## orthorhombic LuNi2Cu2Al (Cmmm, orthorhombic)
ML-DFT (r2SCAN) results
ρ(300 K): 10.3 μΩ·cm

## ScIrSi (Pnma)
ML-DFT (r2SCAN) results
ρ(300 K): 62 μΩ·cm